# Properties predicted by machine learning for real and hypothetical materials (not simulated directly)

[ML-r2SCAN+rVV10] Si₃HgTeS (R3̄m, rhombohedral): cohesive energy with spin-orbit coupling = 3.46 eV/atom
[ML-r2SCAN] Sc₂₃Mn₇BiPt₃₇ (P6₃/mmc, hexagonal): cohesive energy with spin-orbit coupling = 5.63 eV/atom
[ML-r2SCAN+rVV10] Sn₄As₂S₆ICl (Pmn2₁, orthorhombic): cohesive energy with spin-orbit coupling = 3.23 eV/atom
[ML-r2SCAN] La₂Co₃Ge₄Si (P4̄m2, tetragonal): cohesive energy with spin-orbit coupling = 4.68 eV/atom
[ML-r2SCAN] Fe₃CoGe₄ (R3, rhombohedral): cohesive energy with spin-orbit coupling = 4.12 eV/atom
[ML-r2SCAN] Sc₂NbPt₃Ge₄ (P4̄m2, tetragonal): cohesive energy with spin-orbit coupling = 5.26 eV/atom
[ML-r2SCAN+rVV10] LaC₃P₃H₆S₆ (P1̄, triclinic): cohesive energy with spin-orbit coupling = 4.17 eV/atom
[ML-r2SCAN] Ba₃CuRh₃ (Imm2, orthorhombic): cohesive energy with spin-orbit coupling = 3.83 eV/atom
[ML-r2SCAN] BaAu6Sn2 (P4/mmm): cohesive energy with spin-orbit coupling = 3.58 eV/atom
[ML-r2SCAN+rVV10] Zn₂TiTe₄ (P2, monoclinic): cohesive energy with spin-orbit coupling = 3.00 eV/atom
[ML-r2SCAN+rVV10] SnSbTe (Pmn21): cohesive energy with spin-orbit coupling = 2.87 eV/atom
[ML-r2SCAN] Y₁₆PPt₇Br₄ (R3, rhombohedral): cohesive energy with spin-orbit coupling = 5.21 eV/atom
[ML-r2SCAN] Nb₂W₂Mo₃ (C2/m, monoclinic): cohesive energy with spin-orbit coupling = 6.49 eV/atom
[ML-r2SCAN] ZrPd₉Bi₂ (P4/mmm, tetragonal): cohesive energy with spin-orbit coupling = 4.24 eV/atom
[ML-r2SCAN] LiGaSeS (P21/c): cohesive energy with spin-orbit coupling = 3.50 eV/atom
[ML-r2SCAN] TiPtSb₂ (P6₃mc, hexagonal): cohesive energy with spin-orbit coupling = 4.15 eV/atom